At the ML-r²SCAN level, Ba2NbO6Ru in Fm-3m, #225 shows a lowest plasmon of 1.1 eV.

At the ML-r²SCAN level, Er4GaSn3Ir4 in P-1 shows a lowest plasmon of 15.3 eV.

According to ML-r²SCAN, AlLa6Mg2 in Immm, #71 has a lowest plasmon of 10.5 eV.

According to ML-r²SCAN, Cr2La2Sn in Immm, #71 has a lowest plasmon of 12.4 eV.